Machine-learning estimates, not calculations

Task: estimate the estimated r²SCAN+rVV10 result for hexagonal TaB2(10-11) on top of cubic Cu3Au(111).
Answer: W_sep 2.71 J/m²

Task: estimate the estimated r²SCAN+rVV10 result for tetragonal V3B2(201) on top of hexagonal Zr5Ge3(10-10).
Answer: W_sep 4.33 J/m²

Task: estimate the estimated r²SCAN+rVV10 result for body-centered cubic W(111) on top of trigonal NiTe2(0001).
Answer: W_sep 2.51 J/m²

Task: estimate the estimated r²SCAN+rVV10 result for rhombohedral NaNO3(10-14) on top of orthorhombic NdBO3(100).
Answer: W_sep 0.94 J/m²

Q: What does estimated r²SCAN+rVV10 give for orthorhombic PdSi(101) on top of t-HfO2(101) (remark: this method failed a lab check: work of separation)?
A: The W_sep is 0.93 J/m².

Task: estimate the estimated r²SCAN+rVV10 result for NaCl-type KI(100) on top of wolframite-type InNbO4(010).
Answer: W_sep 0.71 J/m²

Q: What does estimated r²SCAN+rVV10 give for P63/mmc Cr2AlC(0001) on Im-3m Fe(100)?
A: The W_sep is 5.14 J/m².

Task: estimate the estimated r²SCAN+rVV10 result for Cmcm SrSn(010) on P42/mnm MoO2(100).
Answer: W_sep 1.58 J/m²

Task: estimate the estimated r²SCAN+rVV10 result for I-42d CuAlS2(110) on R-3m KHoS2(10-11).
Answer: W_sep 0.48 J/m²

Q: What does estimated r²SCAN+rVV10 give for Fm-3m ThSe(100) on P63/mmc MoSe2(0001) (remark: this method failed a lab check: work of separation)?
A: The W_sep is 0.51 J/m².

Task: estimate the estimated r²SCAN+rVV10 result for a film of Fe(110) on Ta2C(01−12) (anti-CdI2 structure) (remark: this method has passed no lab check, and failed one on pairs that react).
Answer: W_sep 4.23 J/m²

Task: estimate the estimated r²SCAN+rVV10 result for hexagonal Hf3Al3C5(0001) on top of hexagonal WB2(0001).
Answer: W_sep 3.61 J/m²